ML estimates for known or invented materials (not first-principles results)

crystal & functional & unrelaxed work of separation [J/m²] \\
\hline
VS2/1L BiOBr & ML-r2SCAN+rVV10 & 0.2 \\
1T-TaSe2/1L BiOBr & ML-r2SCAN+rVV10 & 0.2 \\
monolayer GaSe on TiC(100) & ML-r2SCAN+rVV10 & 0.4 \\
Ta2Se/1L Bi2Se3 & ML-r2SCAN+rVV10 & 0.3 \\
Nb(110)/1L WSi2N4 & ML-r2SCAN+rVV10 & 0.5 \\
Ag(100)/1L SnS2 & ML-r2SCAN+rVV10 & 0.9 \\
monolayer GeS on 1T-TaS2 & ML-r2SCAN+rVV10 & 0.3 \\
Rh(110)/1L SnSe2 & ML-r2SCAN+rVV10 & 4.8 \\